# Properties predicted by machine learning

When SIrPd in Imma is calculated with ML-r2SCAN, the Im ε<sub>inter</sub> at ħω = 0.5 eV is 40.4. We ran ML-r2SCAN on orthorhombic Ta<sub>2</sub>FeB<sub>3</sub>Pt<sub>6</sub> in P222, orthorhombic and found that its elastic stiffness constant C<sub>13</sub> is 196 GPa.